Approximate values from a learned model for possibly hypothetical materials (not simulated directly):

[ML-DFT-r2SCAN] TaSi3 (space group Pm-3m), (110) face: vacuum work function = 4.46 eV
[ML-r2SCAN+rVV10] RaRuCl6 (space group C2/c) (remark: without LO-TO splitting): highest phonon wavenumber at q = 0 (without LO–TO splitting) = 353 1/cm